a (311)-oriented Rb3Pt2Zr4 surface (Cmcm) was studied in ML-r2SCAN, where its E_surf equals 0.32 J/m².

a (210)-oriented Rh2Pt surface (Pnma) was studied in ML-r2SCAN, where its E_surf equals 2.13 J/m².